Estimated by a model fitted to DFT

Calculations on the S_O–S_O complex in α-quartz germanium dioxide with estimated HSE06 yield a binding energy for neutral defects (> 0 is attractive) of 0.17 eV.
With ML-predicted r²SCAN, we obtain for diffusion of interstitial Mg in polar orthorhombic hafnium oxide [Pca21, no. 29] (neutral) a migration barrier of 1.72 eV.
Calculations on diffusion of interstitial Ti in 4H-silicon carbide [P63mc, no. 186] (+4 charge state) with ML-predicted HSE06 yield a migration barrier of 2.38 eV.
Calculations on Re on Si's site next to a vacancy of Si in alpha-quartz SiO2 [P3221] with ML-HSE06 yield a binding energy for (Re_Si–v_Si)^+1 formed from Re_Si^+1 + v_Si^0 (> 0 is attractive) of 2.42 eV.
Calculations on the Ta_In–v_O complex in bixbyite indium oxide with surrogate HSE06 yield a binding energy for (Ta_In–v_O)^+2 formed from Ta_In^+2 + v_O^+1 + e⁻ (> 0 is attractive) of -0.44 eV.
With estimated HSE06, we obtain for Be at an interstitial site next to vanadium at an interstitial site in rutile titanium dioxide a binding energy for (Be_i–vanadium_i)^+5 formed from Be_i^+2 + vanadium_i^+3 (> 0 is attractive) of 0.04 eV.
Calculations on the Y_Al–Co_i complex in alpha-alumina with ML-predicted HSE06 (remark: shallow levels aren't counted) yield an E_CBM - E(+3/+2) of 7.09 eV.
Calculations on the Be_Ga–Y_Ga complex in wurtzite gallium nitride with surrogate HSE06 yield a binding energy for neutral defects (> 0 is attractive) of 0.36 eV.